Ca3AuGa3Ge2 (space group P-62m) by ML-DFT-r2SCAN → elastic constant (C44) 59 GPa
Sr2MnReO6 (space group I213) by ML-r2SCAN+U → elastic constant (C44) 51 GPa
SrLaAl3O7 (space group P1, no. 1) by ML-DFT-r2SCAN → elastic constant (C44) 57 GPa
Ta3Ti2 (space group P4/mbm, no. 127) by ML-DFT-r2SCAN → elastic constant (C44) 69 GPa
Th2CuAu3 (space group P6/mmm, no. 191) by ML-DFT-r2SCAN → elastic constant (C44) 33 GPa
Mg(VO)2(AsO4)2 (space group C2/m, no. 12) by ML-r2SCAN+U → elastic constant (C44) 53 GPa
Au2Ni3RhGe4 (space group P-4m2, no. 115) by ML-DFT-r2SCAN → elastic constant (C44) 35 GPa
SnP7 (space group P21/c, no. 14) by ML-DFT-r2SCAN → elastic constant (C44) 25 GPa
Mn5V30Cu2Ni3 (space group Pm-3, no. 200) by ML-DFT-r2SCAN → elastic constant (C44) 76 GPa
TiGe7 (space group Fm-3m, no. 225) by ML-DFT-r2SCAN → elastic constant (C44) 48 GPa
Au2Ge2(BGe3) (space group Cmc21, no. 36) by ML-DFT-r2SCAN → elastic constant (C44) 37 GPa
Sc4Ni5Al (space group P4/mmm, no. 123) by ML-DFT-r2SCAN → elastic constant (C44) 57 GPa
Ba2OS (space group Pmn21) by ML-r2SCAN+rVV10 → elastic constant (C44) 23 GPa
AgCd2ScSe2S2 (space group Cm, no. 8) by ML-r2SCAN+rVV10 and r2SCAN → elastic constant (C44) 14 GPa
Sc10Mn4Pd4RuRh (space group P4/mmm) by ML-DFT-r2SCAN → elastic constant (C44) 51 GPa
LaMnRhP2 (space group I-4m2, no. 119) by ML-r2SCAN+rVV10 → elastic constant (C44) 37 GPa
CaY2Fe3 (space group P4/mmm, no. 123) by ML-DFT-r2SCAN → elastic constant (C44) 22 GPa
NdRhIn5 (space group P4/mmm) by ML-DFT-r2SCAN → elastic constant (C44) 40 GPa
Sc3Pd2 (space group P4/mmm, no. 123) by ML-DFT-r2SCAN → elastic constant (C44) 43 GPa
Na3Sc(FeO3)2 (space group P21/c) by ML-DFT-r2SCAN → elastic constant (C44) 65 GPa
Ba3CeAl3Ga3Pt4 (space group Cmmm) by ML-DFT-r2SCAN → elastic constant (C44) 24 GPa
Zr5ReZn4 (space group P4/mmm) by ML-DFT-r2SCAN → elastic constant (C44) 72 GPa
Pt3La8Rh (space group Pm-3m, no. 221) by ML-DFT-r2SCAN → elastic constant (C44) 13 GPa
Na3AlTe3 (space group Cmce, no. 64) by ML-r2SCAN+rVV10 → elastic constant (C44) 5 GPa
YSr2Zn (space group I4/mmm, no. 139) by ML-DFT-r2SCAN → elastic constant (C44) 17 GPa
Li4Al3Si3O12I (space group P-43n, no. 218) by ML-DFT-r2SCAN → elastic constant (C44) 45 GPa
LiCoTiS4 (space group Imma, no. 74) by ML-DFT-r2SCAN → elastic constant (C44) 40 GPa
Th3GaSi (space group Cmmm, no. 65) by ML-DFT-r2SCAN → elastic constant (C44) 47 GPa
ScMnSnPt2Rh6 (space group Pm, no. 6) by ML-DFT-r2SCAN → elastic constant (C44) 99 GPa
NiCuGe (space group Cm, no. 8) by ML-DFT-r2SCAN → elastic constant (C44) 56 GPa
SrCaHfZrCu2 (space group R-3m, no. 166) by ML-DFT-r2SCAN → elastic constant (C44) 17 GPa
Y5Sc6Tl3Ge5 (space group P-3m1, no. 164) by ML-DFT-r2SCAN → elastic constant (C44) 42 GPa